Machine-learning estimates, not calculations

1. m-HfO2, Mg-Lu pair (MgHf–LuHf): ML-estimated HSE06 (remark: shallow levels aren't counted) (+/2+) defect level below the bottom of the conduction band 5.52 eV